monolayer Bi2Se3 on Td-MoTe2 by ML-r²SCAN+rVV10 with HSE06 band edges (remark: this method failed a lab check) -> electron barrier -0.47 eV
ML lead iodide in contact with magnesium(0001) by ML-r²SCAN+rVV10 with HSE06 band edges (remark: this method failed a lab check) -> electron barrier -0.28 eV